| Compound | Space group | Case | Theory | Remark | Result |
|---|---|---|---|---|---|
| Mg2Os3Al | R-3m | (10-17) surface plane | ML-r2SCAN | - | surface energy 1.92 J/m² |
| TlBSe2 | C2/c | (20-1) surface plane | ML-r2SCAN | - | ionization potential 4.99 eV |
| melt-quenched amorphous Ti0.63Zn0.23Si0.09Al0.05O1.74 | - | - | ML-r2SCAN with HSE06's shift | a learned potential made the glass; this method failed a lab check | predicted Tauc gap 4.13 eV |
| Ca4CoSn2Bi2O14 | P-3m1 | - | ML-r2SCAN+U and PBEsol+U | - | static dielectric constant 19.3 |